Machine-learning estimates, not calculations

Task: estimate the ML-predicted r²SCAN+rVV10 result for a film of Ti2O (0001) on Pt (110).
Answer: work of separation 6.55 J/m2

Task: estimate the ML-predicted r²SCAN+rVV10 result for Fm-3m Li2Te(111) on F-43m ZnSe(100).
Answer: work of separation 0.61 J/m2

Task: estimate the ML-predicted r²SCAN+rVV10 result for a film of BAs (110) on SrPo (100).
Answer: work of separation 0.53 J/m2

Q: What does ML-predicted r²SCAN+rVV10 give for a film of Pd2Ge (10-10) on Cs2P3 (001) (remark: this method failed a lab check: work of separation)?
A: The work of separation is 0.56 J/m2.

Q: What does ML-predicted r²SCAN+rVV10 give for Cmcm HfGe2(010) on Pbcn Rh2S3(100) (remark: this method failed a lab check: work of separation)?
A: The work of separation is 2.42 J/m2.

Q: What does ML-predicted r²SCAN+rVV10 give for a film of CrB (021) on BeO (11-20) (remark: this method failed a lab check: work of separation)?
A: The work of separation is 1.55 J/m2.

Task: estimate the ML-predicted r²SCAN+rVV10 result for P213 CoSi(110) on I4/mcm SrS2(001) (remark: this method failed a lab check: work of separation).
Answer: work of separation 1.94 J/m2

Q: What does ML-predicted r²SCAN+rVV10 give for a film of Nb5Se4 (100) on Co2MnSi (111)?
A: The work of separation is 1.91 J/m2.